{"formula": "In0.625Ga0.375As0.6875P0.3125/Zn0.5Cd0.5S0.125Se0.625Te0.25 interface (substrate: InP(110))", "xc": "ML-HSE06+SOC", "estimated bandgap of In0.625Ga0.375As0.6875P0.3125 [eV]": 0.80}
{"formula": "InAs0.8125P0.1875/magnesium selenide interface (substrate: InP(110))", "xc": "ML-HSE06+SOC", "estimated bandgap of InAs0.8125P0.1875 [eV]": 0.534}
{"formula": "In0.1875Al0.75Ga0.0625As/AlAs0.6875P0.3125 interface (substrate: GaAs(001))", "xc": "ML-HSE06+SOC", "estimated bandgap of In0.1875Al0.75Ga0.0625As [eV]": 1.82}
{"formula": "InAs0.3125P0.6875/In0.6875Al0.3125As interface (substrate: GaP(110))", "xc": "ML-HSE06+SOC", "estimated bandgap of InAs0.3125P0.6875 [eV]": 0.65}
{"formula": "MgS0.1875Se0.8125/In0.875Al0.125P interface (substrate: ZnTe(001))", "xc": "ML-HSE06+SOC", "estimated bandgap of MgS0.1875Se0.8125 [eV]": 3.27}
{"formula": "In0.25Ga0.75P/Al0.25Ga0.75As0.125P0.875 on Ge(110)", "xc": "ML-HSE06+SOC", "estimated bandgap of In0.25Ga0.75P [eV]": 1.93}
{"formula": "Si0.78125Ge0.21875/AlAs0.3125P0.6875 interface (substrate: Si(110))", "xc": "ML-HSE06+SOC", "estimated bandgap of Si0.78125Ge0.21875 [eV]": 0.96}
{"formula": "Te0.65625Sn0.34375/Si0.625Ge0.375 on Si0.25Ge0.75(001)", "xc": "ML-HSE06+SOC", "estimated bandgap of Te0.65625Sn0.34375 [eV]": 0.229}
{"formula": "Ge0.9375Sn0.0625/Si0.3125Ge0.6875 on Ge(001)", "xc": "ML-HSE06+SOC", "estimated bandgap of Ge0.9375Sn0.0625 [eV]": 0.534}
{"formula": "magnesium sulfide/In0.3125Al0.3125Ga0.375As interface (substrate: GaAs(001))", "xc": "ML-HSE06+SOC", "estimated bandgap of MgS [eV]": 4.57}
{"formula": "In0.375Ga0.625As/In0.5Al0.375Ga0.125As interface (substrate: Al0.0625Ga0.9375P(001))", "xc": "ML-HSE06+SOC", "estimated bandgap of In0.375Ga0.625As [eV]": 0.83}
{"formula": "gallium antimonide/AlAs0.8125P0.1875 interface (substrate: GaAs(001))", "xc": "ML-HSE06+SOC", "estimated bandgap of GaSb [eV]": 0.461}
{"formula": "In0.9375Ga0.0625As/GaAs on Al0.0625Ga0.9375As(001)", "xc": "ML-HSE06+SOC", "estimated bandgap of In0.9375Ga0.0625As [eV]": 0.350}
{"formula": "GaAs0.125Sb0.875/Zn0.3125Cd0.4375Mg0.25S interface (substrate: Ge(110))", "xc": "ML-HSE06+SOC", "estimated bandgap of GaAs0.125Sb0.875 [eV]": 0.418}
{"formula": "In0.6875Al0.3125As0.25P0.75/In0.25Al0.25Ga0.5As on InP(001)", "xc": "ML-HSE06+SOC", "estimated bandgap of In0.6875Al0.3125As0.25P0.75 [eV]": 1.65}
{"formula": "In0.5625Al0.25Ga0.1875As/Al0.1875Ga0.8125Sb interface (substrate: InAs(001))", "xc": "ML-HSE06+SOC", "estimated bandgap of In0.5625Al0.25Ga0.1875As [eV]": 0.61}
{"formula": "Si0.5625Ge0.4375/Si0.59375Ge0.40625 on Si0.5625Ge0.4375(001)", "xc": "ML-HSE06+SOC", "estimated bandgap of Si0.5625Ge0.4375 [eV]": 0.97}
{"formula": "In0.1875Al0.8125As0.0625P0.9375/GaAs on In0.1875Al0.8125As0.0625P0.9375(001)", "xc": "ML-HSE06+SOC", "estimated bandgap of In0.1875Al0.8125As0.0625P0.9375 [eV]": 2.18}
{"formula": "gallium arsenide/In0.625Al0.375As0.125P0.875 interface (substrate: GaAs(001))", "xc": "ML-HSE06+SOC", "estimated bandgap of GaAs [eV]": 1.30}
{"formula": "GaAs0.4375P0.5625/In0.4375Al0.3125Ga0.25P interface (substrate: GaAs0.75P0.25(001))", "xc": "ML-HSE06+SOC", "estimated bandgap of GaAs0.4375P0.5625 [eV]": 1.88}
{"formula": "In0.5Ga0.5P/Al0.25Ga0.75Sb interface (substrate: InP(001))", "xc": "ML-HSE06+SOC", "estimated bandgap of In0.5Ga0.5P [eV]": 1.33}
{"formula": "Al0.1875Ga0.8125As0.625P0.375/In0.875Ga0.125P interface (substrate: InP(110))", "xc": "ML-HSE06+SOC", "estimated bandgap of Al0.1875Ga0.8125As0.625P0.375 [eV]": 0.78}
{"formula": "Si0.75Ge0.25/Si0.875Ge0.125 interface (substrate: Pt(001))", "xc": "ML-HSE06+SOC", "estimated bandgap of Si0.75Ge0.25 [eV]": 0.441}
{"formula": "AlAs0.8125P0.1875/In0.5625Al0.4375As on ZnS(110)", "xc": "ML-HSE06+SOC", "estimated bandgap of AlAs0.8125P0.1875 [eV]": 1.44}